Crystal	Symmetry	Case	Method	Remark	Result
cubic ZnSe(110)/orthorhombic SnS(100) heterojunction	-	-	ML-r2SCAN+rVV10 with HSE06 band edges	-	valence band lineup (film measured from the substrate) -1.15 eV
MoRh₃/GaN(0001̄) Schottky junction	-	-	ML-r2SCAN with HSE06 band edges	this method failed a lab check	n-type barrier height 1.35 eV
amorphous Se-As-Sb (11 at.% As and 7 at.% Sb, balance Se)	-	-	ML-r2SCAN with HSE06's shift	a learned potential made the glass; this method failed a lab check	estimated Tauc band gap 1.38 eV
a-Y₂Zr₂O₇/Si₃Ge stack	-	-	ML-r2SCAN with hybrid band edges	a learned potential made the glass; this method failed a lab check	conduction band lineup (insulator measured from the semiconductor) 1.72 eV
Si₃MoO₈	P6̄m2	Mo and Si on each other's sites, charge: 0	ML-r2SCAN+rVV10	-	formation energy of a close antisite pair 1.41 eV
CsWPO₄(100)	Pna2₁	-	ML-r²SCAN	-	ionization potential 3.27 eV
Y₃GePb₂O₁₂	Cc	-	ML-r2SCAN+U	-	electron band mass 4.3 m_0
AgAu₅In₂(100)	Pbam	-	ML-r²SCAN	-	WF 4.65 eV